ML estimates for materials that may not exist (not calculations)

Sr2GaBrO6 in Fm-3m
functional: ML-r²SCAN+SOC
valence spin splitting coefficient α: 0.0000 eV Å

Na₂In(CO₃)(AsO₄) in P-1
functional: ML-r²SCAN+SOC
valence spin splitting coefficient α: 0.0000 eV Å

C₁₆H₁₇NGa in P2₁/m
functional: ML-r²SCAN+SOC
valence spin splitting coefficient α: 0.0000 eV Å

Rb₃Si₃As₅Se₁₂ in P-1
functional: ML-r²SCAN+SOC
valence spin splitting coefficient α: 0.0000 eV Å

Th₉Cl₁₃CuN₄Se₄ in P-1
functional: ML-r²SCAN+SOC
valence spin splitting coefficient α: 0.0000 eV Å

K₃₉BeAg₇P₂₈ in P2₁2₁2₁
functional: ML-r²SCAN+SOC
valence spin splitting coefficient α: 0.0597 eV Å

RbPb₂F₅ in I4/mmm
functional: ML-r²SCAN+SOC
valence spin splitting coefficient α: 0.0000 eV Å

NpSbO₆ in C2/m
functional: ML-r²SCAN+SOC
valence spin splitting coefficient α: 0.0000 eV Å

NaLi3O2 in Ia-3
functional: ML-r²SCAN+SOC
valence spin splitting coefficient α: 0.0000 eV Å

Sc₂ZrTaN₅ in Cmcm
functional: ML-r²SCAN+SOC
valence spin splitting coefficient α: 0.0000 eV Å

Rb₄In₂O₅ in P-1
functional: ML-r²SCAN+SOC
valence spin splitting coefficient α: 0.0000 eV Å

MnC6O2N6H8 in C2/m
functional: ML-r²SCAN+SOC
valence spin splitting coefficient α: 0.0000 eV Å